Surrogate-model predictions

Be(0001) on W2C(111) (ζ-Fe2N structure) / ML-predicted r²SCAN+rVV10 (remark: this method has passed no lab check, and failed one on pairs that react) / work of separation 3.17 J/m²
Li$_3$N(11$\bar{2}$0)/TbN(100) / ML-predicted r²SCAN+rVV10 / work of separation 1.45 J/m²
CoGe$_2$(201)/InGaP$_2$(112) [zincblende (110)] / ML-predicted r²SCAN+rVV10 (remark: this method failed a lab check: work of separation) / work of separation 1.29 J/m²
ScAl$_3$(111)/PdCoO$_2$(01$\bar{1}$5) / ML-predicted r²SCAN+rVV10 / work of separation 3.57 J/m²
IrO$_2$(101)/MgBe$_2$N$_2$(10$\bar{1}$1) / ML-predicted r²SCAN+rVV10 (remark: this method failed a lab check: work of separation) / work of separation 1.61 J/m²
R-3m Bi(0001) on I4/mmm Gd2BiO2(001) / ML-predicted r²SCAN+rVV10 / work of separation 1.37 J/m²
Pnma Ni2Si(001) on Pm-3m HoHg(100) / ML-predicted r²SCAN+rVV10 / work of separation 3.7 J/m²
Sr$_3$GeO(010)/Ba$_4$Sb$_2$O(001) / ML-predicted r²SCAN+rVV10 / work of separation 0.87 J/m²
ScSb(100)/TiSb$_2$(110) / ML-predicted r²SCAN+rVV10 / work of separation 1.01 J/m²
LaOS(110)/GeS(100) / ML-predicted r²SCAN+rVV10 / work of separation 0.52 J/m²
1T'-MoTe$_2$(001)/Zr$_2$N$_2$S(0001) / ML-predicted r²SCAN+rVV10 (remark: this method failed a lab check: work of separation) / work of separation 0.62 J/m²
Im-3m Cs(100) on C2/m Nb6C5(021) / ML-predicted r²SCAN+rVV10 / work of separation 0.95 J/m²
Fd-3m LaMg2(111) on Fm-3m SnTe(100) / ML-predicted r²SCAN+rVV10 (remark: this method failed a lab check: work of separation) / work of separation 1.83 J/m²
Ti$_6$Ge$_5$(110)/Mo(110) / ML-predicted r²SCAN+rVV10 / work of separation 4.34 J/m²
Pt(110)/TaS$_2$(0001) / ML-predicted r²SCAN+rVV10 / work of separation 2.16 J/m²
Cr(110) on B-ended Ta2B(001) (CuAl2 structure) / ML-predicted r²SCAN+rVV10 (remark: this method has passed no lab check, and failed one on pairs that react) / work of separation 4.75 J/m²